{"compound": "NiHoP", "space_group": "F-43m, cubic", "system": "T = 300 K", "method": "ML-r2SCAN", "kL (no isotope scattering) [W/m-K]": 6.9}
{"compound": "RaLiB3S6", "space_group": "Cc, monoclinic", "system": "T = 300 K", "method": "ML-r2SCAN", "kL (no isotope scattering) [W/m-K]": 0.67}
{"compound": "ScGd4La3O12", "space_group": "Pnma, orthorhombic", "system": "T = 300 K", "method": "ML-r2SCAN", "kL (no isotope scattering) [W/m-K]": 2.04}
{"compound": "ZnMgTeS", "space_group": "R3m, rhombohedral", "system": "T = 300 K", "method": "ML-r2SCAN+rVV10", "kL (no isotope scattering) [W/m-K]": 15.8}
{"compound": "RhP2", "space_group": "P2_1/c, monoclinic", "system": "T = 300 K", "method": "ML-r2SCAN", "kL (no isotope scattering) [W/m-K]": 47}
{"compound": "ZnYCsSe3", "space_group": "Cmcm, orthorhombic", "system": "T = 300 K", "method": "ML-r2SCAN+rVV10", "kL (no isotope scattering) [W/m-K]": 1.68}
{"compound": "CoGeOSe", "space_group": "Pca2_1, orthorhombic", "system": "temperature: 300", "method": "ML-r2SCAN", "mean κ_lat at 300 K with no phonon–isotope scattering (r2SCAN phonon BTE) [W/m-K]": 1.98}
{"compound": "Cs8As2Te", "space_group": "Immm, orthorhombic", "method": "ML-r2SCAN+rVV10", "mean κ_lat at 300 K with no phonon–isotope scattering (r2SCAN phonon BTE) [W/m-K]": 0.34}
{"compound": "CoTmO3", "space_group": "P63/m", "system": "temperature: 300", "method": "ML-r2SCAN", "mean κ_lat at 300 K with no phonon–isotope scattering (r2SCAN phonon BTE) [W/m-K]": 11.2}
{"compound": "NbLi2O2N", "space_group": "C2/c, monoclinic", "system": "T = 300 K", "method": "ML-r2SCAN", "kL (no isotope scattering) [W/m-K]": 5.6}
{"compound": "PdSrTeO6", "space_group": "P312, trigonal", "system": "T = 300 K", "method": "ML-r2SCAN", "kL (no isotope scattering) [W/m-K]": 10.6}
{"compound": "Nb3CaLiO6", "space_group": "P-6c2, hexagonal", "system": "T = 300 K", "method": "ML-r2SCAN", "kL (no isotope scattering) [W/m-K]": 10.4}
{"compound": "Al3Gd5O12", "space_group": "Cm, monoclinic", "system": "temperature: 300", "method": "ML-r2SCAN", "mean κ_lat at 300 K with no phonon–isotope scattering (r2SCAN phonon BTE) [W/m-K]": 5.0}
{"compound": "Sr2CuRh3O8", "space_group": "Cm", "system": "at 300 K", "method": "ML-r2SCAN", "kL (no isotope scattering) [W/m-K]": 6.0}
{"compound": "Zn3Te6Mo3WS8", "space_group": "P21", "system": "at 300 K", "method": "ML-r2SCAN+rVV10", "kL (no isotope scattering) [W/m-K]": 5.3}
{"compound": "Si4SnAsP5", "space_group": "C2/m, monoclinic", "system": "T = 300 K", "method": "ML-r2SCAN+rVV10", "kL (no isotope scattering) [W/m-K]": 8.0}
{"compound": "Nb2Ni4O9", "space_group": "P-3c1, trigonal", "system": "T = 300 K", "method": "ML-r2SCAN", "kL (no isotope scattering) [W/m-K]": 7.3}
{"compound": "Mg3CaO4", "space_group": "Imm2, orthorhombic", "method": "ML-r2SCAN", "mean κ_lat at 300 K with no phonon–isotope scattering (r2SCAN phonon BTE) [W/m-K]": 21.3}
{"compound": "MnS2O8", "space_group": "C2/m, monoclinic", "system": "T = 300 K", "method": "ML-r2SCAN+U+rVV10", "kL (no isotope scattering) [W/m-K]": 3.9}
{"compound": "KTlC4N4", "space_group": "I4_1/a, tetragonal", "method": "ML-r2SCAN", "mean κ_lat at 300 K with no phonon–isotope scattering (r2SCAN phonon BTE) [W/m-K]": 0.96}
{"compound": "K3SbSe3", "space_group": "P2_13, cubic", "method": "ML-r2SCAN+rVV10", "mean κ_lat at 300 K with no phonon–isotope scattering (r2SCAN phonon BTE) [W/m-K]": 0.43}
{"compound": "TiPtGe", "space_group": "F-43m", "method": "ML-r2SCAN+rVV10", "mean κ_lat at 300 K with no phonon–isotope scattering (r2SCAN phonon BTE) [W/m-K]": 30.1}
{"compound": "Zn3SeS2", "space_group": "Imm2, orthorhombic", "method": "ML-r2SCAN+rVV10", "mean κ_lat at 300 K with no phonon–isotope scattering (r2SCAN phonon BTE) [W/m-K]": 20.5}
{"compound": "InCrLaO6", "space_group": "P312", "system": "temperature: 300", "method": "ML-r2SCAN", "mean κ_lat at 300 K with no phonon–isotope scattering (r2SCAN phonon BTE) [W/m-K]": 2.52}
{"compound": "C15H7N5Se", "space_group": "P21", "system": "at 300 K", "method": "ML-r2SCAN", "kL (no isotope scattering) [W/m-K]": 1.63}
{"compound": "VMn2K2F13", "space_group": "P4/n, tetragonal", "system": "T = 300 K", "method": "ML-r2SCAN+U", "kL (no isotope scattering) [W/m-K]": 0.79}
{"compound": "VPO5", "space_group": "P2_12_12_1, orthorhombic", "system": "T = 300 K", "method": "ML-r2SCAN", "kL (no isotope scattering) [W/m-K]": 4.1}
{"compound": "ScLuTe2Se2", "space_group": "Fddd, orthorhombic", "system": "temperature: 300", "method": "ML-r2SCAN", "mean κ_lat at 300 K with no phonon–isotope scattering (r2SCAN phonon BTE) [W/m-K]": 1.28}
{"compound": "Tl4SiSe4", "space_group": "C2/c", "system": "at 300 K", "method": "ML-r2SCAN+rVV10", "kL (no isotope scattering) [W/m-K]": 0.312}
{"compound": "Ge2SeS2", "space_group": "Cc", "system": "at 300 K", "method": "ML-r2SCAN+rVV10", "kL (no isotope scattering) [W/m-K]": 0.76}
{"compound": "Lu5Er3O12", "space_group": "R-3, rhombohedral", "system": "temperature: 300", "method": "ML-r2SCAN", "mean κ_lat at 300 K with no phonon–isotope scattering (r2SCAN phonon BTE) [W/m-K]": 11.8}
{"compound": "Ta2CaO6", "space_group": "P4/mmm, tetragonal", "system": "T = 300 K", "method": "ML-r2SCAN", "kL (no isotope scattering) [W/m-K]": 7.5}